Surrogate-model predictions

1. YB6(110)/NiMnSb(110) stack: surrogate r2SCAN+rVV10 interfacial work of separation 2.82 J m⁻²
2. Ni3C(01-12)/PrB6(111) stack: surrogate r2SCAN+rVV10 interfacial work of separation 3.15 J m⁻²
3. Hf5Si3(0001)/Li2S(111) stack: surrogate r2SCAN+rVV10 (remark: this method failed a lab check: work of separation) interfacial work of separation 1.32 J m⁻²
4. Fm-3m Cu(100) on Pnma Ni3B(011): surrogate r2SCAN+rVV10 interfacial work of separation 3.65 J m⁻²
5. Ti5Al2C3(0001)/Pt2Si(100) stack: surrogate r2SCAN+rVV10 interfacial work of separation 4.59 J m⁻²
6. Mo(110)/ZrTe5(021) stack: surrogate r2SCAN+rVV10 interfacial work of separation 2.15 J m⁻²
7. TmIn3(111)/V3Si(111) stack: surrogate r2SCAN+rVV10 interfacial work of separation 3.12 J m⁻²
8. R-3m PdCoO2(0001) on P4/mmm MnAl(001): surrogate r2SCAN+rVV10 interfacial work of separation 5.14 J m⁻²
9. AlTaO4(010)/SrSi6N8(100) stack: surrogate r2SCAN+rVV10 interfacial work of separation 3.09 J m⁻²
10. Ti-ended CaTiO3(010) covered by Ru(0001): surrogate r2SCAN+rVV10 (remark: this method failed a lab check: a work of adhesion's change between two substrates) interfacial work of separation 1.83 J m⁻²
11. cubic LaAlO3(110)/RbF(100) stack: surrogate r2SCAN+rVV10 interfacial work of separation 0.53 J m⁻²
12. TaB2(10-11)/CoGa3(111) stack: surrogate r2SCAN+rVV10 interfacial work of separation 2.24 J m⁻²
13. PtGe(001)/ScAs(100) stack: surrogate r2SCAN+rVV10 interfacial work of separation 1.28 J m⁻²
14. P63/mmc ZrNi3(10-10) on P63/mmc Os(10-10): surrogate r2SCAN+rVV10 interfacial work of separation 6.19 J m⁻²
15. YRh2(100)/Ni(100) stack: surrogate r2SCAN+rVV10 interfacial work of separation 3.53 J m⁻²
16. LaZn5(10-10)/Ba2Nb5O9(001) stack: surrogate r2SCAN+rVV10 interfacial work of separation 1.95 J m⁻²